ML estimates for materials that may not exist.

BaAgCuGeSe4 (space group I-4) by ML-r2SCAN+rVV10 => sound velocity vT (shear mode) 1.76 km/s
Al15Zn13GaSnO38 (space group P1) by ML-r2SCAN+U => sound velocity vT (shear mode) 3.83 km/s
Hf6OsIn2 (space group P-62m) by ML-r²SCAN => sound velocity vT (shear mode) 2.05 km/s
MoPt3 (space group P63/mmc) by ML-r²SCAN => sound velocity vT (shear mode) 2.22 km/s
Y2IrN2 (space group I4/mmm) by ML-r²SCAN => sound velocity vT (shear mode) 3.27 km/s
Tl2Te5 (space group P212121) by ML-r2SCAN+rVV10 => sound velocity vT (shear mode) 1.112 km/s
Zr4NbRu5 (space group P4/mmm) by ML-r²SCAN => sound velocity vT (shear mode) 2.91 km/s
K7SrY2Dy15O30 (space group R32) by ML-r²SCAN => sound velocity vT (shear mode) 2.82 km/s
Zr2BeW5C6 (space group C2/c) by ML-r²SCAN => sound velocity vT (shear mode) 3.68 km/s
CaMnIrSb2 (space group I-4m2) by ML-r²SCAN => sound velocity vT (shear mode) 1.66 km/s
Nd2Sn2O7 (space group P21) by ML-r²SCAN => sound velocity vT (shear mode) 3.30 km/s
Ca3LaZn3Bi6Pd8 (space group P4mm) by ML-r²SCAN => sound velocity vT (shear mode) 1.42 km/s
RbLaSiS4 (space group P21) by ML-r2SCAN+rVV10 => sound velocity vT (shear mode) 2.02 km/s
C8H12MnN2O4S (space group Pmc21) by ML-r2SCAN+rVV10 => sound velocity vT (shear mode) 2.42 km/s
K3Ni3Ta2As8 (space group C2/c) by ML-r2SCAN+rVV10 => sound velocity vT (shear mode) 1.84 km/s
Tl5Nb2O4Cl9 (space group Immm) by ML-r2SCAN+rVV10 => sound velocity vT (shear mode) 1.39 km/s
SrLa2 (space group R-3) by ML-r²SCAN => sound velocity vT (shear mode) 1.54 km/s
Sc6Si2AsSe3 (space group C2/m) by ML-r²SCAN => sound velocity vT (shear mode) 3.61 km/s
Ti2AgSn (space group P4/mmm) by ML-r²SCAN => sound velocity vT (shear mode) 2.84 km/s
RhCd2Si5 (space group I4/mmm) by ML-r²SCAN => sound velocity vT (shear mode) 2.41 km/s
Ca4SrS5 (space group Immm) by ML-r²SCAN => sound velocity vT (shear mode) 3.81 km/s
CaSc2Te4 (space group I422) by ML-r2SCAN+rVV10 => sound velocity vT (shear mode) 2.11 km/s
CrCo2Zn (space group P4/mmm) by ML-r²SCAN => sound velocity vT (shear mode) 3.16 km/s
LaScS2 (space group R-3m) by ML-r²SCAN => sound velocity vT (shear mode) 3.20 km/s
Ac3BiCo2O9 (space group C2/c) by ML-r²SCAN => sound velocity vT (shear mode) 2.57 km/s
LaFe3(SO4)2(OH)6 (space group R-3m) by ML-r2SCAN+U => sound velocity vT (shear mode) 3.40 km/s
YBiAs2O8 (space group I-4m2) by ML-r²SCAN => sound velocity vT (shear mode) 2.87 km/s
ordered Cs0.5Rb0.5VH4N2O2 (space group P-1) by ML-r²SCAN => sound velocity vT (shear mode) 1.78 km/s
RhAgSi2 (space group Pcca) by ML-r²SCAN => sound velocity vT (shear mode) 2.87 km/s
SrLaMg2Rh (space group P4/mmm) by ML-r²SCAN => sound velocity vT (shear mode) 2.25 km/s
Ti2In5W4 (space group C2/m) by ML-r²SCAN => sound velocity vT (shear mode) 2.29 km/s
CaMn3Ga7Fe3Ni (space group Imma) by ML-r²SCAN => sound velocity vT (shear mode) 2.95 km/s